1. indium (101) deposited on CoO-terminated PtCoO2 (01−11) (delafossite type): ML-r2SCAN+rVV10 interfacial spacing d 1.7 Å
2. glassy Mo68Al32 (at.%): ML-r2SCAN (remark: a learned potential made the glass) CN_avg 13
3. Na2Cd2PdBr8 in C2/m: ML-r2SCAN with spin–orbit coupling spin-splitting parameter α of the conduction band 0.000 eV Å
4. Co4Mo4Cr in Cmm2: ML-r2SCAN ε2^inter(0.5 eV) 103